orthorhombic BiZnTiYO6 (P212121, No. 19) by ML-r²SCAN+rVV10 → mean electron effective mass 2.13 electron masses
cubic YPb2SbO6 (Fm-3m, No. 225) by ML-r2SCAN → mean electron effective mass 0.31 electron masses
monoclinic Bi20H27C10N3O3 (P21, No. 4) by ML-r²SCAN+rVV10 → mean electron effective mass 0.59 electron masses
Gd6CaS7(PS4)2 (C2) by ML-r2SCAN → mean electron effective mass 1.96 electron masses
hexagonal HfK2Si3O9 (P63/m, No. 176) by ML-r2SCAN → mean electron effective mass 0.52 electron masses
monoclinic La2C3N6 (C2/m, No. 12) by ML-r2SCAN → mean electron effective mass 1.11 electron masses
monoclinic CuAg2SbS3 (P21/c, No. 14) by ML-r2SCAN → mean electron effective mass 0.53 electron masses
cubic SnH6S2Cl6 (P213, No. 198) by ML-r²SCAN+rVV10 → mean electron effective mass 0.94 electron masses